Machine-learning estimates, not calculations

crystal  theory  remark  ideal work of separation [J/m²]
face-centered cubic Au(100) with a rhombohedral Ni3S2(10-11) overlayer  ML-predicted r2SCAN+rVV10  -  1.67
P63/mcm Zr5Si3(10-10) on P63/mcm Hf5Ge3(10-10)  ML-predicted r2SCAN+rVV10  -  4.91
Fm-3m GeTe(110) on R-3m B(11-20)  ML-predicted r2SCAN+rVV10  -  2.16
F-43m BeTe(110) on Pm-3m PbTiO3(100)  ML-predicted r2SCAN+rVV10  -  0.69
orthorhombic RbO(011) with a C49 ZrSi2(010) overlayer  ML-predicted r2SCAN+rVV10  this method failed a lab check: work of separation  0.55
interface between Rh(111) and MgF2(100) (rutile type)  ML-predicted r2SCAN+rVV10  this method failed a lab check: a work of adhesion's change between two substrates  0.45
Pm-3m Ti3InN(100) on Fd-3m Si(110)  ML-predicted r2SCAN+rVV10  this method failed a lab check: work of separation  2.81
tetragonal Ba2HfS4(110) with a trigonal ZrTe2(0001) overlayer  ML-predicted r2SCAN+rVV10  this method failed a lab check: work of separation  0.22
face-centered cubic Rh(100) with a hexagonal Nb2AlC(0001) overlayer  ML-predicted r2SCAN+rVV10  -  6.54
interface between Be(0001) and Ta2C(01−12) (anti-CdI2 type)  ML-predicted r2SCAN+rVV10  this method has passed no lab check, and failed one on pairs that react  3.46
P63/mmc Mo2GaC(0001) on P4/mmm FePt(101)  ML-predicted r2SCAN+rVV10  -  4.77
Fm-3m Co2MnGa(100) on I-42d CuBS2(101)  ML-predicted r2SCAN+rVV10  this method failed a lab check: work of separation  2.33